a Nb<sub>3</sub>Te(110)/SrV<sub>2</sub>O<sub>6</sub>(101) junction, lattice match 2 was studied in ML-r2SCAN+rVV10 (remark: this method failed a lab check), where its interfacial work of separation equals 2.7 J m-2.